Y3FeO6 (space group Cmc2_1) was studied in ML-DFT (r2SCAN) (remark: without LO-TO splitting), where its highest phonon wavenumber at q = 0 (without LO–TO splitting) equals 662 cm^-1.
Hf2TiAgC (space group P4/mmm) was studied in ML-DFT (r2SCAN) (remark: without LO-TO splitting), where its highest phonon wavenumber at q = 0 (without LO–TO splitting) equals 583 cm^-1.
Within ML-DFT (r2SCAN), Rb2SnF6 (rubidium hexafluorostannate) (space group P-3m1) (remark: without LO-TO splitting) is found to have a highest phonon wavenumber at q = 0 (without LO–TO splitting) of 567 cm^-1.
Sr2HfHg4W2O12 (space group Cc) was studied in ML-r2SCAN+U (remark: without LO-TO splitting), where its highest phonon wavenumber at q = 0 (without LO–TO splitting) equals 914 cm^-1.
Li7In (space group Fm-3m) was studied in ML-DFT (r2SCAN) (remark: without LO-TO splitting), where its highest phonon wavenumber at q = 0 (without LO–TO splitting) equals 405 cm^-1.
Within ML-DFT (r2SCAN), Zr2Ru2AlSb (space group I-42d) (remark: without LO-TO splitting) is found to have a highest phonon wavenumber at q = 0 (without LO–TO splitting) of 313 cm^-1.
RbNbO(AsO4)Br (space group P4/nmm) was studied in ML-DFT (r2SCAN) (remark: without LO-TO splitting), where its highest phonon wavenumber at q = 0 (without LO–TO splitting) equals 1014 cm^-1.
Mg4Hg9TeSe12 (space group P-43m) was studied in ML-r2SCAN+rVV10 (remark: without LO-TO splitting), where its highest phonon wavenumber at q = 0 (without LO–TO splitting) equals 293 cm^-1.
CaSc2HfO6 (space group Cmce) was studied in ML-r2SCAN+U (remark: without LO-TO splitting), where its highest phonon wavenumber at q = 0 (without LO–TO splitting) equals 754 cm^-1.
Within ML-r2SCAN0, Hf2TiO6 (space group I4/m) (remark: without LO-TO splitting) is found to have a highest phonon wavenumber at q = 0 (without LO–TO splitting) of 850 cm^-1.
ZnCoO2 (space group Iba2) was studied in ML-r2SCAN0 (remark: without LO-TO splitting), where its highest phonon wavenumber at q = 0 (without LO–TO splitting) equals 598 cm^-1.
Within ML-DFT (r2SCAN), Sn3Mo(PO4)6 (space group R3) (remark: without LO-TO splitting) is found to have a highest phonon wavenumber at q = 0 (without LO–TO splitting) of 1263 cm^-1.
BaCr4Te7 (space group I4/mmm) was studied in ML-DFT (r2SCAN) (remark: without LO-TO splitting), where its highest phonon wavenumber at q = 0 (without LO–TO splitting) equals 239 cm^-1.
AgGaTeSe (space group R3m) was studied in ML-r2SCAN+rVV10 (remark: without LO-TO splitting), where its highest phonon wavenumber at q = 0 (without LO–TO splitting) equals 239 cm^-1.
Within ML-r2SCAN+U, Eu2Pt2O7 (space group Fd-3m) (remark: without LO-TO splitting) is found to have a highest phonon wavenumber at q = 0 (without LO–TO splitting) of 658 cm^-1.
Cs2Zr(AsO4)2 (space group P-3) was studied in ML-DFT (r2SCAN) (remark: without LO-TO splitting), where its highest phonon wavenumber at q = 0 (without LO–TO splitting) equals 967 cm^-1.
RbGaO2 (space group Pna2_1) was studied in ML-DFT (r2SCAN) (remark: without LO-TO splitting), where its highest phonon wavenumber at q = 0 (without LO–TO splitting) equals 783 cm^-1.
Zr3Al8GeO20 (space group P-1) was studied in ML-r2SCAN+U (remark: without LO-TO splitting), where its highest phonon wavenumber at q = 0 (without LO–TO splitting) equals 875 cm^-1.
Within ML-DFT (r2SCAN), HfTi2O6 (space group P-31m) (remark: without LO-TO splitting) is found to have a highest phonon wavenumber at q = 0 (without LO–TO splitting) of 750 cm^-1.
Within ML-r2SCAN+rVV10, Sr4SnSe5 (space group I4) (remark: without LO-TO splitting) is found to have a highest phonon wavenumber at q = 0 (without LO–TO splitting) of 158 cm^-1.
Mg5Co5Si2Ge3 (space group P-31m) was studied in ML-DFT (r2SCAN) (remark: without LO-TO splitting), where its highest phonon wavenumber at q = 0 (without LO–TO splitting) equals 391 cm^-1.
TaSeBr3 (space group Imma) was studied in ML-r2SCAN+rVV10 (remark: without LO-TO splitting), where its highest phonon wavenumber at q = 0 (without LO–TO splitting) equals 296 cm^-1.
Within ML-r2SCAN+rVV10, Bi3GaTe6 (space group Cm) (remark: without LO-TO splitting) is found to have a highest phonon wavenumber at q = 0 (without LO–TO splitting) of 195 cm^-1.
Within ML-DFT (r2SCAN), Ra2Th2B7 (space group Fd-3m) (remark: without LO-TO splitting) is found to have a highest phonon wavenumber at q = 0 (without LO–TO splitting) of 925 cm^-1.
Co3Li (space group Pm-3m) was studied in ML-DFT (r2SCAN) (remark: without LO-TO splitting), where its highest phonon wavenumber at q = 0 (without LO–TO splitting) equals 411 cm^-1.
Within ML-DFT (r2SCAN), Hf2CrNi9 (space group Fmmm) (remark: without LO-TO splitting) is found to have a highest phonon wavenumber at q = 0 (without LO–TO splitting) of 321 cm^-1.
Ba14IBrCl2F24 (space group P-6) was studied in ML-DFT (r2SCAN) (remark: without LO-TO splitting), where its highest phonon wavenumber at q = 0 (without LO–TO splitting) equals 336 cm^-1.
Within ML-DFT (r2SCAN), Zn2Al2O5 (space group P6_3/mmc) (remark: without LO-TO splitting) is found to have a highest phonon wavenumber at q = 0 (without LO–TO splitting) of 834 cm^-1.
Sc2(SO4)3 (space group R-3c) was studied in ML-PBE0 (remark: without LO-TO splitting), where its highest phonon wavenumber at q = 0 (without LO–TO splitting) equals 1306 cm^-1.
Within ML-DFT (r2SCAN), Ag2MnHfS4 (space group I-42m) (remark: without LO-TO splitting) is found to have a highest phonon wavenumber at q = 0 (without LO–TO splitting) of 366 cm^-1.
Within ML-r2SCAN+rVV10, Al2SeS2 (space group I4_1md) (remark: without LO-TO splitting) is found to have a highest phonon wavenumber at q = 0 (without LO–TO splitting) of 511 cm^-1.
Within ML-DFT (r2SCAN), BaHf15O31 (space group P1) (remark: without LO-TO splitting) is found to have a highest phonon wavenumber at q = 0 (without LO–TO splitting) of 791 cm^-1.